an ML model of a dielectric-dependent hybrid with spin–orbit coupling predicts that the junction between BaGe<sub>0.25</sub>Ti<sub>0.75</sub>O<sub>3</sub> and BiAlO<sub>3</sub>, coherently strained to (001)-oriented La<sub>0.5</sub>Y<sub>0.5</sub>ScO<sub>3</sub> (remark: this method failed a lab check) has a conduction-band offset (BiAlO<sub>3</sub> minus BaTi<sub>0.75</sub>Ge<sub>0.25</sub>O<sub>3</sub>) of -0.05 eV. an ML model of a dielectric-dependent hybrid with spin–orbit coupling gives the junction between β-Ga<sub>0.5</sub>Al<sub>1.5</sub>O<sub>3</sub> and β-In<sub>0.25</sub>Al<sub>0.75</sub>GaO<sub>3</sub>, coherently strained to (−201)-oriented β-AlScO<sub>3</sub> (remark: this method failed a lab check) a conduction-band offset (β-Al<sub>0.75</sub>In<sub>0.25</sub>GaO<sub>3</sub> minus β-Al<sub>1.5</sub>Ga<sub>0.5</sub>O<sub>3</sub>) of -0.82 eV. an ML model of a dielectric-dependent hybrid with spin–orbit coupling predicts that the junction between lead titanate and YIn<sub>0.75</sub>Sc<sub>0.25</sub>O<sub>3</sub>, coherently strained to (001)-oriented SrTiO<sub>3</sub> (remark: this method failed a lab check) has a conduction-band offset (YSc<sub>0.25</sub>In<sub>0.75</sub>O<sub>3</sub> minus PbTiO<sub>3</sub>) of 2.14 eV. an ML model of a dielectric-dependent hybrid with spin–orbit coupling gives the junction between Pb<sub>0.5</sub>Ca<sub>0.5</sub>HfO<sub>3</sub> and Pb<sub>0.5</sub>Ba<sub>0.5</sub>ZrO<sub>3</sub>, coherently strained to (001)-oriented Ba<sub>0.5</sub>Sr<sub>0.5</sub>HfO<sub>3</sub> (remark: this method failed a lab check) a conduction-band offset (Ba<sub>0.5</sub>Pb<sub>0.5</sub>ZrO<sub>3</sub> minus Ca<sub>0.5</sub>Pb<sub>0.5</sub>HfO<sub>3</sub>) of -0.50 eV. an ML model of a dielectric-dependent hybrid with spin–orbit coupling gives the junction between β-Ga<sub>1.5</sub>In<sub>0.5</sub>O<sub>3</sub> and β-AlGaO<sub>3</sub>, coherently strained to (001)-oriented β-Al<sub>0.75</sub>Ga<sub>1.25</sub>O<sub>3</sub> (remark: this method failed a lab check) a conduction-band offset (β-AlGaO<sub>3</sub> minus β-In<sub>0.5</sub>Ga<sub>1.5</sub>O<sub>3</sub>) of 1.38 eV. an ML model of a dielectric-dependent hybrid with spin–orbit coupling predicts that K0.5Ag0.5NbO3/KTaO3 on Ba0.5Pb0.5TiO3(001) (remark: this method failed a lab check) has a conduction-band offset (KTaO<sub>3</sub> minus K<sub>0.5</sub>Ag<sub>0.5</sub>NbO<sub>3</sub>) of 0.60 eV. an ML model of a dielectric-dependent hybrid with spin–orbit coupling predicts that β-Al0.75In0.25GaO3/β-Al1.25In0.25Ga0.5O3 on β-Al0.75Ga1.25O3(001) (remark: this method failed a lab check) has a conduction-band offset (β-Al<sub>1.25</sub>In<sub>0.25</sub>Ga<sub>0.5</sub>O<sub>3</sub> minus β-Al<sub>0.75</sub>In<sub>0.25</sub>GaO<sub>3</sub>) of 0.24 eV. an ML model of a dielectric-dependent hybrid with spin–orbit coupling predicts that the junction between Ba<sub>0.5</sub>Sr<sub>0.5</sub>Ti<sub>0.5</sub>Ge<sub>0.5</sub>O<sub>3</sub> and PbTi<sub>0.25</sub>Hf<sub>0.75</sub>O<sub>3</sub>, coherently strained to (001)-oriented PrScO<sub>3</sub> (remark: this method failed a lab check) has a conduction-band offset (PbHf<sub>0.75</sub>Ti<sub>0.25</sub>O<sub>3</sub> minus Ba<sub>0.5</sub>Sr<sub>0.5</sub>Ti<sub>0.5</sub>Ge<sub>0.5</sub>O<sub>3</sub>) of -0.20 eV.